tetragonal As1 Ga2 Mn1 S2 [I-4m2], calculated at 300 K; ML-DFT-r2SCAN; 100 × τ_4ph⁻¹/τ_total⁻¹ for heat-carrying modes: 12.4
Ac2Th6Mg9Ag9Ru14 [C2/m]; ML-DFT-r2SCAN; lowest bulk plasmon energy: 11.9 eV
cubic O4 Sb3 Tl1 [Fm-3m]; ML-r2SCAN shifted to the HSE06 gap; photon energy at which the direct absorption coefficient reaches 10 μm⁻¹: 3.48 eV
cubic Bi4 Ga1 Ir13 Ta6 [Ia-3]; ML-r2SCAN+rVV10; net magnetic moment μ: 0.000 μB per atom